Machine-learning estimates for materials that may not exist

compound	space group	functional	CIELAB lightness L*
GaHfNiPt	F-43m	ML-r2SCAN	70.5
Au2Cu2PdSc	Cmmm	ML-r2SCAN	78.4
Hf2Ir3Ni	P6_3mc	ML-r2SCAN	80.2
AgCu2GeSe4	I222	ML-r2SCAN+rVV10	55.2
Ag8BNi6S2Sb	P-4m2	ML-r2SCAN	76.1
YScHf2Bi2	I4mm	ML-r2SCAN	70.8
As3Ni2Po	Pm	ML-r2SCAN	82.0
Al2AtMo2Ti4	P-1	ML-r2SCAN	78.2
MnPa12Ta7W12	Immm	ML-r2SCAN	80.4
CoPtSb2	P4/mmm	ML-r2SCAN	80.4
BGaMn	P4/m	ML-r2SCAN	74.8
Au2Y6Zn	Immm	ML-r2SCAN	79.9
Ge5Ni6	P3m1	ML-r2SCAN	77.5
HgIn2Cl2	P21/m	ML-r2SCAN+rVV10	69.4
CuNi8O3	R3m	ML-r2SCAN	74.1
PSiZr	P4/nmm	ML-r2SCAN	71.8